# Approximate values from a learned model for materials that may not exist (not calculations)

Calculations on amorphous Si83Sr11Mg6 oxynitride with 59% N with ML-r2SCAN+rVV10 (remark: a learned potential made the glass) yield a mean cationic coordination number ⟨CN⟩ of 4.37.
With ML-r2SCAN+rVV10, we obtain for a-Al2O3-TiO2-Nb2O5 (33.3 mol% TiO2 and 15.8 mol% Nb2O5, balance Al2O3) (remark: a learned potential made the glass) a mean cationic coordination number ⟨CN⟩ of 5.07.
Calculations on a-Si0.63B0.31Ba0.06O0.93N0.57 with ML-r2SCAN+rVV10 (remark: a learned potential made the glass) yield a mean cationic coordination number ⟨CN⟩ of 3.87.
Calculations on amorphous Ta38Hf22Zr20Ti20 oxide with ML-r2SCAN+rVV10 (remark: a learned potential made the glass) yield a mean cationic coordination number ⟨CN⟩ of 6.02.
With ML-r2SCAN+rVV10, we obtain for a-Al0.76B0.24O1.25N0.17 (remark: a learned potential made the glass) a mean cationic coordination number ⟨CN⟩ of 4.17.
With ML-r2SCAN+rVV10, we obtain for a-SiO2-Al2O3-La2O3 (24.8 mol% Al2O3 and 17 mol% La2O3, balance SiO2) (remark: a learned potential made the glass) a mean cationic coordination number ⟨CN⟩ of 4.87.
With ML-r2SCAN+rVV10, we obtain for a-SiO2-HfO2-ZrO2-MgO (27 mol% HfO2, 12 mol% ZrO2 and 11 mol% MgO, balance SiO2) (remark: a learned potential made the glass) a mean cationic coordination number ⟨CN⟩ of 4.90.
With ML-r2SCAN+rVV10, we obtain for amorphous Sb58Ga42 oxide (remark: a learned potential made the glass) a mean cationic coordination number ⟨CN⟩ of 5.07.
Calculations on amorphous Si79Zr12Al9 oxide with ML-r2SCAN+rVV10 (remark: a learned potential made the glass) yield a mean cationic coordination number ⟨CN⟩ of 4.15.
With ML-r2SCAN+rVV10, we obtain for amorphous In68Si32 oxide (remark: a learned potential made the glass) a mean cationic coordination number ⟨CN⟩ of 5.10.
With ML-r2SCAN+rVV10, we obtain for amorphous SiO2-doped In2O3 (7.7 mol% SiO2) (remark: a learned potential made the glass) a mean cationic coordination number ⟨CN⟩ of 5.55.
With ML-r2SCAN+rVV10, we obtain for a-Hf0.55Zr0.45O0.84N0.77 (remark: a learned potential made the glass) a mean cationic coordination number ⟨CN⟩ of 5.95.
Calculations on a-SiO2-GeO2-WO3 (28 mol% GeO2 and 19 mol% WO3, balance SiO2) with ML-r2SCAN+rVV10 (remark: a learned potential made the glass) yield a mean cationic coordination number ⟨CN⟩ of 4.23.
With ML-r2SCAN+rVV10, we obtain for amorphous In57Si22W21 oxide (remark: a learned potential made the glass) a mean cationic coordination number ⟨CN⟩ of 5.17.
Calculations on a-SiO2-HfO2 (48 mol% HfO2, balance SiO2) with ML-r2SCAN+rVV10 (remark: a learned potential made the glass) yield a mean cationic coordination number ⟨CN⟩ of 4.92.
With ML-r2SCAN+rVV10, we obtain for a-SnO2-ZnO-TeO2-MgO (28 mol% ZnO, 18 mol% TeO2 and 13 mol% MgO, balance SnO2) (remark: a learned potential made the glass) a mean cationic coordination number ⟨CN⟩ of 5.06.
Calculations on amorphous Nb44Bi34Ti22 oxide with ML-r2SCAN+rVV10 (remark: a learned potential made the glass) yield a mean cationic coordination number ⟨CN⟩ of 5.70.
Calculations on amorphous Ga47La41Nb12 oxide with ML-r2SCAN+rVV10 (remark: a learned potential made the glass) yield a mean cationic coordination number ⟨CN⟩ of 5.66.
With ML-r2SCAN+rVV10, we obtain for a-SiO2-Al2O3-La2O3 (25.9 mol% Al2O3 and 14 mol% La2O3, balance SiO2) (remark: a learned potential made the glass) a mean cationic coordination number ⟨CN⟩ of 4.74.
Calculations on a-SiO2-B2O3-ZrO2 (17.6 mol% B2O3 and 16.5 mol% ZrO2, balance SiO2) with ML-r2SCAN+rVV10 (remark: a learned potential made the glass) yield a mean cationic coordination number ⟨CN⟩ of 3.88.
Calculations on a-SiO2-Al2O3-BaO (17.2 mol% BaO and 14.9 mol% Al2O3, balance SiO2) with ML-r2SCAN+rVV10 (remark: a learned potential made the glass) yield a mean cationic coordination number ⟨CN⟩ of 4.58.
Calculations on a-GeO2-Ga2O3-WO3-In2O3 (24.1 mol% WO3, 23.4 mol% Ga2O3 and 3.2 mol% In2O3, balance GeO2) with ML-r2SCAN+rVV10 (remark: a learned potential made the glass) yield a mean cationic coordination number ⟨CN⟩ of 4.50.
Calculations on amorphous B74Al14P12 oxide with ML-r2SCAN+rVV10 (remark: a learned potential made the glass) yield a mean cationic coordination number ⟨CN⟩ of 3.41.
Calculations on amorphous Zr40Sc27Nb21Sr12 oxide with ML-r2SCAN+rVV10 (remark: a learned potential made the glass) yield a mean cationic coordination number ⟨CN⟩ of 6.30.
Calculations on amorphous Al2O3-doped WO3 (11.1 mol% Al2O3) with ML-r2SCAN+rVV10 (remark: a learned potential made the glass) yield a mean cationic coordination number ⟨CN⟩ of 4.87.
With ML-r2SCAN+rVV10, we obtain for amorphous Si62P30Al8 oxide (remark: a learned potential made the glass) a mean cationic coordination number ⟨CN⟩ of 4.03.
Calculations on a-SiO2-Ga2O3-WO3-ZnO (23 mol% WO3, 19.5 mol% ZnO and 14.9 mol% Ga2O3, balance SiO2) with ML-r2SCAN+rVV10 (remark: a learned potential made the glass) yield a mean cationic coordination number ⟨CN⟩ of 4.29.
With ML-r2SCAN+rVV10, we obtain for amorphous ZrO2/Al2O3-doped PbO (4.1 mol% ZrO2 and 3.6 mol% Al2O3) (remark: a learned potential made the glass) a mean cationic coordination number ⟨CN⟩ of 4.27.
With ML-r2SCAN+rVV10, we obtain for a-Si0.76B0.14Al0.1O0.58N0.87 (remark: a learned potential made the glass) a mean cationic coordination number ⟨CN⟩ of 3.86.
With ML-r2SCAN+rVV10, we obtain for a-La2O3-Y2O3-Sc2O3 (36 mol% Y2O3 and 24 mol% Sc2O3, balance La2O3) (remark: a learned potential made the glass) a mean cationic coordination number ⟨CN⟩ of 6.15.
With ML-r2SCAN+rVV10, we obtain for a-ZrO2-TiO2-Nb2O5 (22 mol% TiO2 and 4.7 mol% Nb2O5, balance ZrO2) (remark: a learned potential made the glass) a mean cationic coordination number ⟨CN⟩ of 6.36.
Calculations on a-SiO2-CaO-P2O5 (32.4 mol% CaO and 11.7 mol% P2O5, balance SiO2) with ML-r2SCAN+rVV10 (remark: a learned potential made the glass) yield a mean cationic coordination number ⟨CN⟩ of 4.62.